At the ML-r2SCAN+rVV10 level, amorphous Si₀.₆₈B₀.₂₆Al₀.₀₆O₁.₈₄ (remark: a learned potential made the glass) shows an elastic modulus of 53 GPa.
At the ML model of the study of a defect (r2SCAN+rVV10, against HSE06's band edges) level, a Hᵢ center in Al1 Be4 C2 N1 [P3m1] (remark: further charges may be stable) shows a defect formation energy at mid-gap under the most favorable growth conditions of 2.15 eV.
According to ML-r2SCAN with HSE06 band edges, α-Ga₂O₃(0001) contacted by MgIr₂ (remark: this method failed a lab check) has an n-type Schottky barrier height of 0.51 eV.
According to ML-r2SCAN, K2P2O5F2 [C2/c] has a static dielectric constant κ of 4.87.
According to ML-r2SCAN, Ce₂Co₃Ge₅ (cerium cobalt germanide) [Ibam] has a G of 66 GPa.
At the ML-r2SCAN+rVV10 level, Rb₅AuP₂ (rubidium gold phosphide) [P6₃/mmc] shows a bulk modulus B of 18.7 GPa.
According to ML-r2SCAN+rVV10 with HSE06 band edges, a hexagonal TiSe(101̄0) contact on rhombohedral TlSbTe₂(101̄4) (remark: this method failed a lab check) has an n-type Schottky barrier height of -0.14 eV.
At the ML model of the study of adsorption in HSE06+D4 (starting from r2SCAN's structures) level, a (112̄0) slab of Ti₂Pd₃Si (titanium palladium silicide) [P3̄m1] shows a HSE06-D4 adsorption energy of OH of -1.93 eV.
According to ML-r2SCAN+rVV10 with HSE06 band edges, 1L-BiOI contacted by Ta(110) (remark: this method failed a lab check) has an n-type Schottky barrier height of -0.63 eV.
At the ML-r2SCAN+rVV10 level, amorphous Sb₀.₁₃Te₀.₄₈S₀.₃₉ (remark: a learned potential made the glass) shows a formation energy of 0.04 eV/atom.
At the ML-r2SCAN+rVV10 level, a (110) slab of Al2 As4 Cd1 Si1 [I4̄2m] shows a γ_surf of 0.85 J m⁻².
At the ML-r2SCAN+rVV10 level, Im-3m Na(111) on R-3m YOF(0001) (remark: this method failed a lab check) shows a work of separation W_sep of 0.25 J m⁻².
At the ML-r2SCAN level, BaCa₂YAu₄ intermetallic [R3̄m] shows a G of 18.6 GPa.
At the ML-r2SCAN level, O3 P5 [P3̄m1] shows a formation energy from the elements of -1.00 eV/atom.
According to ML-r2SCAN, Ba7Zr3Sc6Ge9Rh9Au3 [Amm2] has a formation energy from the elements of -0.85 eV/atom.
At the ML-r2SCAN level, Fe₃Rh₁₂Zn intermetallic [P4/mmm] shows a plasma frequency ω_p of 4.20 eV.
According to ML-r2SCAN, Ca16IrSi7O32 [Cm] has an isotopically pure average lattice thermal conductivity at 300 K (r2SCAN, BTE) of 1.62 W/m-K.
According to ML-HSE06, on the structure from r2SCAN+U, GaAlV₂O₆ (gallium aluminum vanadium oxide) [R3] has a high-frequency dielectric constant of 4.46.
According to ML-r2SCAN+rVV10 with HSE06 band edges, a cubic YPd₃(100) contact on cubic HfO₂(111) (remark: this method failed a lab check) has an n-type Schottky barrier height of 1.66 eV.
According to ML-r2SCAN, Nb in Ni at 700 K has a grain boundary segregation free energy of -0.61 eV.
According to ML-r2SCAN, Cu₁₂GaGe₃ (copper gallium germanide) [C222] has a formation energy from the elements of 0.00 eV/atom.
At the ML-r2SCAN+rVV10 level, RbKTe₅ (rubidium potassium telluride) [Cm] shows a bulk modulus B of 17.3 GPa.
According to ML-r2SCAN, a (1110) slab of B4 C7 Mn1 Zn7 Zr14 [I4̄m2] has a WF of 3.65 eV.
At the ML-r2SCAN+rVV10 level, NiAl(110) on TaN(10−10) (tungsten carbide structure) (remark: this method failed a lab check) shows a work of separation W_sep of 2.00 J m⁻².
According to ML-r2SCAN and r2SCAN+rVV10, Al2 Bi1 Cu1 Ga1 Te5 Zn1 [P1] has a static dielectric constant κ of 12.1.
At the ML-r2SCAN level, Si1 Ta1 Te4 V3 [Ama2] shows an estimated VBM–CBM gap of 0.00 eV.
At the ML-r2SCAN level, a (011) slab of Bi1 Cd1 O6 P1 Zn1 [Pnma] (from the bulk band edges) shows an IP of 6.39 eV.
According to ML-r2SCAN+rVV10, PdGaTe₂ (palladium gallium telluride) [I4̄2d] has an estimated VBM–CBM gap of 0.00 eV.
At the ML-r2SCAN level, Ca2Au9Bi [R-3m] shows a formation energy from the elements of -0.38 eV/atom.
At the ML model of a dielectric-dependent hybrid + spin-orbit coupling level, a β-AlGaO₃/β-Ga₁.₇₅In₀.₂₅O₃ heterostructure (substrate: β-In₀.₂₅Ga₁.₇₅O₃(001)) (remark: this method failed a lab check) shows a valence band discontinuity ΔE_v (positive if higher in β-AlGaO₃) of -0.06 eV.
At the ML-HSE06 level, BaSr2Bi2O8 [C2] shows a high-frequency dielectric constant of 3.87.
According to ML-r2SCAN+rVV10 with HSE06 band edges, interstitial H in TlRe3Se4Cl2 [P-1] (in the growth that favours it most) (remark: further charges may be stable) has an energy of defect formation with the Fermi level at the gap centre of 1.61 eV.